formula; symmetry; case; method; remark; result
Sn₄Sc₂NiPa₂; Cmmm, orthorhombic; (201)-oriented surface; ML-RPBE; -; RPBE adsorption energy of O -2.45 eV
B2 YAg(100)/hexagonal CdSe(10-10) stack, lattice match 2; -; -; ML-r2SCAN+rVV10; this method failed a lab check; work of interfacial separation 1.99 J m⁻²
VP–diamond(111) interface; -; -; ML-r2SCAN with HSE06 band edges; this method failed a lab check; n-type Schottky barrier 4.16 eV
Y2O3-Al2O3-SiO2-TiO2 glass (28.1 mol% SiO2, 26.6 mol% Al2O3 and 15.6 mol% TiO2, balance Y2O3); -; -; ML-r²SCAN; a learned potential made the glass; estimated E_gap (incl. tail states) 3.55 eV
β-Al0.25Ga1.75O3/β-Al0.75In0.5Ga0.75O3 on β-AlGaO3(001); -; -; an ML model of a dielectric-dependent hybrid + SOC; this method failed a lab check; conduction-band offset (β-Al₀.₇₅In₀.₅Ga₀.₇₅O₃ minus β-Al₀.₂₅Ga₁.₇₅O₃) -0.26 eV
Ru₆Cu₂In; C2/m, monoclinic; -; ML-r²SCAN; -; unscreened plasma frequency 3.62 eV
tristrontium tellurate; P2₁/c, monoclinic; -; ML-r²SCAN; -; CBM effective mass 0.52 m_0
Mg₃Se₂S; C2, monoclinic; neutral point defect V_S, S-rich limit; ML-r²SCAN; -; formation enthalpy 4.73 eV